Machine-learning estimates, not calculations

Pnnm Pd2B(010)/Fd-3m NdPt2(110) / surrogate r2SCAN+rVV10 / W_sep: 3.1 J/m^2
W(110) on top of NbSi2(11−21) (C40 structure) / surrogate r2SCAN+rVV10 (remark: this method has passed no lab check, and failed one on pairs that react) / W_sep: 4.6 J/m^2
La(111) on top of IrO2(101) (rutile structure) / surrogate r2SCAN+rVV10 (remark: this method has passed no lab check, and failed one on pairs that react) / W_sep: 5.1 J/m^2
Sn(100) on top of Al-terminated Ta2AlC(0001) (211 MAX structure) / surrogate r2SCAN+rVV10 (remark: this method has passed no lab check, and failed one on pairs that react) / W_sep: 1.8 J/m^2
Fm-3m Au(111)/I4/mmm NbGa3(001) / surrogate r2SCAN+rVV10 / W_sep: 2.6 J/m^2
Fddd RuAl2(111)/P21/c HfO2(11-1) / surrogate r2SCAN+rVV10 / W_sep: 1.8 J/m^2
Ta(110) on ZrSi2(001) (C49 structure) / surrogate r2SCAN+rVV10 (remark: this method has passed no lab check, and failed one on pairs that react) / W_sep: 3.7 J/m^2
Im-3m Ta(110)/Pa-3 MgSe2(110) / surrogate r2SCAN+rVV10 (remark: this method failed a lab check: work of separation) / W_sep: 3 J/m^2
P6/mmm ZrB2(10-11)/Pn-3m SiC2N4(110) / surrogate r2SCAN+rVV10 (remark: this method failed a lab check: work of separation) / W_sep: 1.2 J/m^2
Pm-3m TiRu(100) on I-4 Zr3Te(100) / surrogate r2SCAN+rVV10 / W_sep: 4 J/m^2
Ti(0001) on Nb-ended Nb2AlC(0001) (211 MAX structure) / surrogate r2SCAN+rVV10 (remark: this method has passed no lab check, and failed one on pairs that react) / W_sep: 4.9 J/m^2
Pt(111) on top of WSi2(101) (molybdenum disilicide structure) / surrogate r2SCAN+rVV10 (remark: this method has passed no lab check, and failed one on pairs that react) / W_sep: 4.5 J/m^2